Surrogate-model predictions

| formula | theory | remark | formation energy per atom [eV/atom] |
|---|---|---|---|
| non-crystalline Fe–Y–Si–B (38 at.% Fe, 14 at.% Y, 12 at.% Si and 36 at.% B) | ML-r²SCAN | a learned potential made the glass | -0.15 |
| a-Cr–Al–P (58 at.% Cr, 22 at.% Al and 20 at.% P) | ML-r²SCAN | a learned potential made the glass | -0.04 |
| non-crystalline Al-Si-Ta-O-N (cation ratio Al:Si:Ta = 48:33:19, N/(N+O) = 0.08) | ML-r²SCAN+rVV10 | a learned potential made the glass | -2.89 |
| non-crystalline Hf-Al-Y-O-N (cation ratio Hf:Al:Y = 47:39:14, N/(N+O) = 0.09) | ML-r²SCAN+rVV10 | a learned potential made the glass | -3.37 |
| non-crystalline TaNbLaOx (Ta:Nb:La = 90:8:2) | ML-r²SCAN+rVV10 | a learned potential made the glass | -3.03 |
| non-crystalline ZnGaSiOx (Zn:Ga:Si = 45:29:26) | ML-r²SCAN+rVV10 | a learned potential made the glass | -2.15 |
| amorphous La69Mg17Lu14 oxide | ML-r²SCAN+rVV10 | a learned potential made the glass | -3.54 |
| amorphous Zr52Ta25La23 oxide | ML-r²SCAN+rVV10 | a learned potential made the glass | -3.56 |
| a-WAs (atomic ratio W:As = 90:10) | ML-r²SCAN+rVV10 | a learned potential made the glass | 0.37 |
| amorphous Ge17In9Se74 | ML-r²SCAN+rVV10 | a learned potential made the glass | -0.19 |
| amorphous C49Hf19N18Al14 oxide | ML-r²SCAN+rVV10 | a learned potential made the glass | -2.52 |
| non-crystalline HfWSrOx (Hf:W:Sr = 77:16:7) | ML-r²SCAN+rVV10 | a learned potential made the glass | -3.39 |
| non-crystalline TiZrAlOx (Ti:Zr:Al = 50:30:20) | ML-r²SCAN+rVV10 | a learned potential made the glass | -3.40 |
| amorphous Si47Ni30Li16P7 oxide | ML-r²SCAN+rVV10 | a learned potential made the glass | -2.59 |
| non-crystalline HfNbAlSiOx (Hf:Nb:Al:Si = 43:26:25:6) | ML-r²SCAN+rVV10 | a learned potential made the glass | -3.31 |
| non-crystalline silicon zirconium hafnium titanium oxide (Zr/(Si+Zr+Hf+Ti) = 0.34, Hf/(Si+Zr+Hf+Ti) = 0.12, Ti/(Si+Zr+Hf+Ti) = 0.05) | ML-r²SCAN+rVV10 | a learned potential made the glass | -3.28 |
| amorphous Al48Si32Hf20 oxide | ML-r²SCAN+rVV10 | a learned potential made the glass | -3.21 |
| non-crystalline Ge–Sb–Se (3 at.% Ge, 46 at.% Sb and 51 at.% Se) | ML-r²SCAN+rVV10 | a learned potential made the glass | -0.13 |
| non-crystalline ZnTaSnOx (Zn:Ta:Sn = 61:30:9) | ML-r²SCAN+rVV10 | a learned potential made the glass | -2.21 |
| non-crystalline Al-Zr-O-N (cation ratio Al:Zr = 85:15, N/(N+O) = 0.56) | ML-r²SCAN+rVV10 | a learned potential made the glass | -2.17 |
| non-crystalline Si-Ca-O-N (cation ratio Si:Ca = 95:5, N/(N+O) = 0.59) | ML-r²SCAN+rVV10 | a learned potential made the glass | -1.77 |
| a-La–Ti–Al (48 at.% La, 28 at.% Ti and 24 at.% Al) | ML-r²SCAN | a learned potential made the glass | 0.00 |
| non-crystalline Sr–N (69 at.% Sr and 31 at.% N) | ML-r²SCAN | a learned potential made the glass | -0.56 |
| amorphous In59Sb18Zn13Hf10 oxide | ML-r²SCAN+rVV10 | a learned potential made the glass | -1.96 |
| amorphous La51C49 at 1.779 g/cm³ | ML-r²SCAN+rVV10 | a learned potential made the glass | -0.11 |
| amorphous Ge9Te70S21 | ML-r²SCAN+rVV10 | a learned potential made the glass | 0.04 |
| non-crystalline Al-Si-Hf-O-N (cation ratio Al:Si:Hf = 70:18:12, N/(N+O) = 0.39) | ML-r²SCAN+rVV10 | a learned potential made the glass | -2.44 |
| non-crystalline B–C–O (67 at.% B, 24 at.% C and 9 at.% O, 3.367 g/cc) | ML-r²SCAN+rVV10 | a learned potential made the glass | 0.12 |
| non-crystalline ZrPbOx (Zr:Pb = 69:31) | ML-r²SCAN+rVV10 | a learned potential made the glass | -3.08 |
| amorphous Ca49Si28Mo23 oxide | ML-r²SCAN+rVV10 | a learned potential made the glass | -3.01 |
| non-crystalline Zn-In-Ga-O (cation ratio Zn:In:Ga = 76:20:4) | ML-r²SCAN+rVV10 | a learned potential made the glass | -1.60 |
| non-crystalline Sb–Te–Se (54 at.% Sb, 39 at.% Te and 7 at.% Se) | ML-r²SCAN+rVV10 | a learned potential made the glass | 0.03 |